Estimated by a model fitted to DFT

{"formula": "film of MoO2(100) (P42/mnm) on Pd2Si(11-21) (P-62m)", "xc": "ML-predicted r²SCAN+rVV10", "ideal work of separation [J m⁻²]": 1.5}
{"formula": "Fm-3m LaSb(100) on P21/c TaON(11-1)", "xc": "ML-predicted r²SCAN+rVV10", "remark": "this method failed a lab check: work of separation", "ideal work of separation [J m⁻²]": 0.97}
{"formula": "Hf(0001) on Bi2O3(−101) (bismite structure)", "xc": "ML-predicted r²SCAN+rVV10", "remark": "this method failed a lab check: a work of adhesion's change between two substrates", "ideal work of separation [J m⁻²]": 3.01}
{"formula": "film of LaPt2(111) (Fd-3m) on GaPO4(0001) (P3121)", "xc": "ML-predicted r²SCAN+rVV10", "remark": "this method failed a lab check: work of separation", "ideal work of separation [J m⁻²]": 3.45}
{"formula": "film of TiGe2(010) (Fddd) on TaRu(110) (P4/mmm)", "xc": "ML-predicted r²SCAN+rVV10", "ideal work of separation [J m⁻²]": 3.52}
{"formula": "film of Zr(0001) (P63/mmc) on OsSb2(010) (Pnnm)", "xc": "ML-predicted r²SCAN+rVV10", "remark": "this method failed a lab check: work of separation", "ideal work of separation [J m⁻²]": 3.22}
{"formula": "film of Y2BiO2(001) (I4/mmm) on SrSb2O6(10-12) (P-31m)", "xc": "ML-predicted r²SCAN+rVV10", "remark": "this method failed a lab check: work of separation", "ideal work of separation [J m⁻²]": 3.44}
{"formula": "Ir(111) on S-ended Ti2SC(0001) (211 MAX structure)", "xc": "ML-predicted r²SCAN+rVV10", "remark": "this method has passed no lab check, and failed one on pairs that react", "ideal work of separation [J m⁻²]": 1.88}
{"formula": "film of Cu(100) (Fm-3m) on Rb2PtS2(011) (Immm)", "xc": "ML-predicted r²SCAN+rVV10", "remark": "this method failed a lab check: work of separation", "ideal work of separation [J m⁻²]": 0.76}
{"formula": "Fddd RuAl2(111) on P63mc ZnO(10-10)", "xc": "ML-predicted r²SCAN+rVV10", "ideal work of separation [J m⁻²]": 2.34}
{"formula": "film of Cr3Si(110) (Pm-3n) on MnO2(110) (P42/mnm)", "xc": "ML-predicted r²SCAN+rVV10", "remark": "this method failed a lab check: work of separation", "ideal work of separation [J m⁻²]": 3.76}
{"formula": "Pnma TiB(001) on P-3m1 Ag2F(01-11)", "xc": "ML-predicted r²SCAN+rVV10", "ideal work of separation [J m⁻²]": 3.9}
{"formula": "P6/mmm VB2(10-12) on I4/mmm BaO2(110)", "xc": "ML-predicted r²SCAN+rVV10", "remark": "this method failed a lab check: work of separation", "ideal work of separation [J m⁻²]": 3.49}
{"formula": "film of AuSn(10-10) (P63/mmc) on SiTe2(0001) (P-3m1)", "xc": "ML-predicted r²SCAN+rVV10", "ideal work of separation [J m⁻²]": 0.63}
{"formula": "film of NbIr3(111) (Pm-3m) on SnO2(101) (P42/mnm)", "xc": "ML-predicted r²SCAN+rVV10", "remark": "this method failed a lab check: work of separation", "ideal work of separation [J m⁻²]": 3.04}
{"formula": "film of Li2Te(111) (Fm-3m) on C(111) (Fd-3m)", "xc": "ML-predicted r²SCAN+rVV10", "ideal work of separation [J m⁻²]": 0.96}
{"formula": "film of NdGa2(10-12) (P6/mmm) on CaMg2Sb2(0001) (P-3m1)", "xc": "ML-predicted r²SCAN+rVV10", "remark": "this method failed a lab check: work of separation", "ideal work of separation [J m⁻²]": 1.41}
{"formula": "film of Ti5Si3(0001) (P63/mcm) on Ho(0001) (P63/mmc)", "xc": "ML-predicted r²SCAN+rVV10", "ideal work of separation [J m⁻²]": 3.15}
{"formula": "Pm-3m Cu3Au(111) on R-3m La2GeI2(0001)", "xc": "ML-predicted r²SCAN+rVV10", "remark": "this method failed a lab check: work of separation", "ideal work of separation [J m⁻²]": 0.43}
{"formula": "film of TiSe2(0001) (P-3m1) on BaCO3(100) (Pnma)", "xc": "ML-predicted r²SCAN+rVV10", "remark": "this method failed a lab check: work of separation", "ideal work of separation [J m⁻²]": 0.29}
{"formula": "film of YB12(111) (Fm-3m) on MoSi2(110) (I4/mmm)", "xc": "ML-predicted r²SCAN+rVV10", "ideal work of separation [J m⁻²]": 4.1}
{"formula": "P63/mmc InGaO3(0001) on Fm-3m K2SiF6(111)", "xc": "ML-predicted r²SCAN+rVV10", "ideal work of separation [J m⁻²]": 0.19}
{"formula": "film of In(001) (I4/mmm) on YVO4(110) (I41/amd)", "xc": "ML-predicted r²SCAN+rVV10", "remark": "this method failed a lab check: work of separation", "ideal work of separation [J m⁻²]": 0.49}
{"formula": "film of Ti6O(0001) (P-31c) on Si2N2O(010) (Cmc21)", "xc": "ML-predicted r²SCAN+rVV10", "remark": "this method failed a lab check: work of separation", "ideal work of separation [J m⁻²]": 3.67}
{"formula": "Fm-3m HfO2(111) on R-3m B6P(10-11)", "xc": "ML-predicted r²SCAN+rVV10", "ideal work of separation [J m⁻²]": 1.95}
{"formula": "Pnma BaCeO3(001) on Fm-3m Mg2Ge(110)", "xc": "ML-predicted r²SCAN+rVV10", "ideal work of separation [J m⁻²]": 1.71}
{"formula": "Pd(001) on top of TiO2(100) (rutile type)", "xc": "ML-predicted r²SCAN+rVV10", "remark": "this method failed a lab check: a work of adhesion's change between two substrates", "ideal work of separation [J m⁻²]": 0.91}
{"formula": "Immm K2PtS2(001) on Fm-3m KI(110)", "xc": "ML-predicted r²SCAN+rVV10", "ideal work of separation [J m⁻²]": 0.4}
{"formula": "film of NiSi(111) (Pnma) on Cs2ZrCl6(110) (Fm-3m)", "xc": "ML-predicted r²SCAN+rVV10", "remark": "this method failed a lab check: work of separation", "ideal work of separation [J m⁻²]": 0.41}
{"formula": "film of Ir(110) (Fm-3m) on Bi(0001) (R-3m)", "xc": "ML-predicted r²SCAN+rVV10", "ideal work of separation [J m⁻²]": 2.67}
{"formula": "film of Pd2Si(11-21) (P-62m) on Hf(10-11) (P63/mmc)", "xc": "ML-predicted r²SCAN+rVV10", "ideal work of separation [J m⁻²]": 3.99}
{"formula": "film of Gd2BiO2(101) (I4/mmm) on SmRh(110) (Pm-3m)", "xc": "ML-predicted r²SCAN+rVV10", "ideal work of separation [J m⁻²]": 1.62}